None of the values below was calculated or measured; each is a machine-learned estimate of what the named method would yield. Some random noise has been added.

ML-estimated r²SCAN predicts the relaxed interfacial work of separation for Tl(0001) in contact with antifluorite-type Na2O(111) across an interface containing O impurities at 3.3e14 cm⁻² (remark: not checked against measurements) to be 0.2 J/m2.
In the case of the Tl(0001)/TaN-terminated ε-Fe2N-type Ta2N(11-21) stack with 12.7 H atoms per square nanometre between the layers (remark: this method has passed no lab check, and failed one on pairs that react), the impurity-modified work of separation from ML-estimated r2SCAN+rVV10 is 0.90 J/m2.
Checked the ML-estimated r2SCAN+rVV10 relaxed work of separation for the Ag(001)/paratellurite-type TeO2(101) junction incorporating 4.6e14 atoms/cm² of H (remark: this method failed a lab check: a work of adhesion's change between two substrates) and got about 0.61 J/m2.
ML-estimated r²SCAN relaxed work of separation (cost per unit area of detaching the film, with the impurity on the more favourable face) for Al(001) deposited over P at 10.4 atoms per nm² on TiSi2(111) (C54 type) (remark: not checked against measurements): 1.2 J/m2.
The short answer is that the ML-estimated r²SCAN impurity-modified work of separation for Ta(110) on δ-MoN-type MoN(10-10) with Si impurities at 1.2e15 cm⁻² between them (remark: not checked against measurements) is 1.9 J/m2.
Within the ML-estimated r²SCAN approximation, the work of adhesion (energy per area to part the interface into relaxed surfaces, leaving the impurity where the energy is lower) for the interface between W(110) and molybdenum disilicide-type WSi2(101) containing 9.3e14 atoms/cm² of O (remark: not checked against measurements) takes the value 1.13 J/m2.
Within ML-estimated r2SCAN+rVV10, the relaxed work of separation (impurity left on the energetically preferred surface) for the Cr(110)/rock salt-type NbN(001) interface after the addition of 6.9 atoms/nm² of N (remark: this method has passed no lab check, and failed one on pairs that react) comes to about 2.3 J/m2.
According to ML-estimated r²SCAN, the work of separation (relaxed, with the impurity staying on whichever surface gives the lower energy) for an interface holding an amount of S equivalent to 0.91 ML between Cd(0001) and MnP-type NiGe(111) (remark: not checked against measurements) equals 0.7 J/m2.
[ML-estimated r2SCAN+rVV10] The relaxed work of separation (impurity left on the energetically preferred surface) for the Ti(0001)/Sr-terminated orthorhombic perovskite-type SrHfO3(010) boundary decorated with 0.18 ML of C (remark: this method failed a lab check: a work of adhesion's change between two substrates) is about 1.6 J/m2.
Method: ML-estimated r2SCAN+rVV10; property: relaxed interfacial work of separation; structure: Zn(0001) on orthorhombic perovskite-type LaScO3(100) with O impurities at 7.3e14 cm⁻² between them (remark: this method failed a lab check: a work of adhesion's change between two substrates); value: 1.4 J/m2.
The separation energy per unit area (after relaxation, impurity kept on the side that minimizes the energy) obtained with ML-estimated r²SCAN for Ir(111) bonded to HfO2(110) (polar orthorhombic hafnia type) with 13.7 atoms/nm² of C in between (remark: not checked against measurements) is about 1.0 J/m2.
As for B-terminated aluminium diboride-type NbB2(0001) covered first with 9.0e14 atoms/cm² of F and then with CuAu(101) (remark: not checked against measurements), the relaxed film-substrate work of separation with ML-estimated r²SCAN comes out at 0.10 J/m2.
The interfacial work of separation (both surfaces relaxed, impurity retained by the one that binds it more strongly) obtained with ML-estimated r2SCAN+rVV10 for an overlayer of Cu(001) on Ti-terminated aluminium diboride-type TiB2(0001) with 0.92 ML of O at the buried interface (remark: this method has passed no lab check, and failed one on pairs that react) is 1.3 J/m2.
[ML-estimated r²SCAN] The relaxed work of separation (cost per unit area of detaching the film, with the impurity on the more favourable face) for a film of Zn(0001) on V-terminated A15-type V3Si(111) with O impurities at 5.3e14 cm⁻² at the interface (remark: not checked against measurements) is 1.2 J/m2.
Question: For the In(101)-on-rock salt-type HfC(110) interface carrying 2.4 atoms of Cl per square nanometre (remark: not checked against measurements), what is the impurity-modified work of separation in ML-estimated r²SCAN? Answer: 1.8 J/m2.
The value we adopt for the ML-estimated r²SCAN film-substrate work of separation (including relaxation, with the impurity remaining on the surface where it is more stable) of the Re(0001)/rock salt-type MgO(110) stack with 2.3 atoms/nm² of S between the layers (remark: not checked against measurements) is about 0.6 J/m2.
